# ML estimates for real and hypothetical materials

When Pb(001) on Zr-ended CaZrO3(010) (orthorhombic perovskite structure) is calculated with ML-r²SCAN+rVV10 (remark: this method failed a lab check), the work of separation is 0.53 J/m².

When amorphous Zr33Ta30Al26Sn11 oxide is calculated with ML-r²SCAN+rVV10 (remark: a learned potential made the glass), the density is 6.04 g/cm³.

We ran ML-r²SCAN+rVV10 with HSE06 band edges on Fm-3m LiCl(100) on R-3m Ca2PI(10-14) and found that its valence offset (film less substrate) is -3.66 eV.

We ran ML-DFT (r2SCAN) on amorphous SiO2/HfO2 with an oxide layer of 75% Mg and 25% Tb (remark: a learned potential made the glass; this method failed a lab check; the HfO2 is largely crystalline) and found that its threshold shift is -0.364 V.

When orthorhombic CaTi2O4(010)/tetragonal Ag2BaGeS4(100) is calculated with ML-r²SCAN+rVV10 with HSE06 band edges (remark: this method failed a lab check), the electron barrier is 0.50 eV.

We ran ML-r²SCAN+rVV10 on 1L MoSSe (Se side down) contacted by Ti3C2Cl2 and found that its unrelaxed work of separation is 0.29 J/m².

We ran ML-HSE06 with spin–orbit coupling on a Zn0.625Hg0.375Se/Zn0.5625Mg0.4375S0.3125Se0.6875 heterostructure, (001) orientation, at the in-plane lattice constant of ZnSe (remark: this method failed a lab check) and found that its electron barrier from the first layer into the second is 1.10 eV.

We ran ML-DFT (r2SCAN) on In3GaSi16Ge8As4 [P1] and found that its static permittivity is 14.5.